CdZnSiSe4 (P222), (211) surface plane, from the bulk band edges by ML-DFT-r2SCAN → E_vac − E_VBM 6.42 eV
BaSrSi (F-43m), (100) surface plane, from the bulk band edges by ML-DFT-r2SCAN → E_vac − E_VBM 2.41 eV
Ba2MgIrO6 (C2/m), (001) surface plane, from the bulk band edges by ML-DFT-r2SCAN → E_vac − E_VBM 3.42 eV
BaGa3Br7 (P-62m), (0001) surface plane, from the bulk band edges by ML-DFT-HSE06 → E_vac − E_VBM 6.77 eV
Cs6Tl2YTe4F23 (P2/m), (001) surface, from the bulk band edges by ML-DFT-r2SCAN → E_vac − E_VBM 5.21 eV
Cd2Sn2NP3 (C2), (100) surface, from the bulk band edges by ML-DFT-HSE06 → E_vac − E_VBM 5.48 eV
CuCdGaTe3 (Cm), (010) surface, from the bulk band edges by ML-DFT-HSE06 → E_vac − E_VBM 5.02 eV
MgAl2SiN4 (Pnma), (110) surface plane, from the bulk band edges by ML-DFT-r2SCAN → E_vac − E_VBM 5.66 eV